Estimated by a model fitted to DFT

Calculations on a tetragonal HfH2(101)/tetragonal AgYTe2(100) junction with ML-estimated r2SCAN+rVV10 (remark: this method failed a lab check: work of separation) yield a separation work of 0.98 J m⁻².